However they are worded, all statements below give machine-learned estimates of the named method's results, not calculations or measurements. Some random noise has been added.

When the Mn interstitial at the boundary between SiGe(001) and a film of amorphous Al0.6Hf0.4O1.7 (remark: an idealized interface; a learned potential made the glass) is treated with ML-r2SCAN, the segregation energy (best interface site versus semiconductor bulk, negative values favour pile-up) is -0.51 eV.
As for Au(001) on TaB(101) (CrB structure) with a sheet density of 3.8e14 F atoms per cm² trapped beneath the film (remark: not checked against measurements), the relaxed separation energy per unit area with ML-r2SCAN comes out at 1.5 J/m2.
For B on the Ge sublattice at the plane of contact between CaGe and Ge(110) (remark: an idealized interface), the bulk-to-interface segregation energy expected from ML-r2SCAN is -0.4 eV.
If ML-HSE06 is used for one N atom in an interstitial position paired with Sr occupying one Ge site at nearest-neighbour distance in Ge (Fd-3m), the resulting pair stabilization energy (energy saved by combining two neutral defects into a neutral complex) is 1.8 eV.
As for one Na atom in an interstitial position at the buried interface of ErGa2-covered SiGe(001) (remark: an idealized interface), the segregation energy (minimum dopant energy over interface sites minus its energy within the semiconductor) with ML-r2SCAN comes out at about -0.08 eV.
We report the ML-HSE06 incremental binding energy (separate cluster and interstitial minus the combined complex, all neutral) for an interstitial Cr atom added to the vacancy-dopant cluster Ga2V in Ge as 2.5 eV.
Based on ML-HSE06, the stepwise interstitial binding energy for Ge containing an extra Ag atom between lattice sites attached to a vacancy whose nearest neighbours include two Be (remark: all defects neutral) is estimated at 3.2 eV.
Density functional theory with ML-HSE06 puts the pairing energy (isolated neutral defects minus neutral pair, positive if bound) for the nearest-neighbour configuration of As on the O sublattice and an empty O lattice site in wurtzite BeO at 3.5 eV.
For a system consisting of the Ni_i defect at the SiGe(001) face beneath a layer of YGe (remark: an idealized interface), the ML-r2SCAN interface segregation energy (lowest-energy interface site minus semiconductor bulk site) is about -1.9 eV.
[ML-r2SCAN] The dopant segregation energy for NbGe2 on Si(111) with interstitial Pt at the interface (remark: an idealized interface) is about -2.77 eV.
For reference, the ML-r2SCAN interfacial work of separation (both surfaces relaxed, impurity retained by the one that binds it more strongly) for the interface between Sn(100) and rock salt-type VC(110) containing 9.6e14 Si atoms per square centimetre (remark: not checked against measurements) is 1.2 J/m².
For one Sc atom in an interstitial position at the buried interface of amorphous Ti0.8Zr0.2O2-covered Ge(001) (remark: an idealized interface; a learned potential made the glass), ML-r2SCAN gives the segregation energy (dopant energy at the best interface site minus that inside the semiconductor) as -5.2 eV.
The ML-r2SCAN result for the interfacial segregation energy (energy at the preferred interface site, taking the semiconductor interior as zero) of a substitutional C atom at the Si(110) face beneath a layer of Ni2Ga3 (remark: an idealized interface) is -0.7 eV.
